A fitted model's guesses (not first-principles results).

ML-r²SCAN run on Hf2Nb4Sb5Sn6Te (#129) finished: E_f = -0.34 eV/atom
ML-r2SCAN+rVV10 run on In4CuNiTe4Se4 (C2/c) finished: E_f = -0.39 eV/atom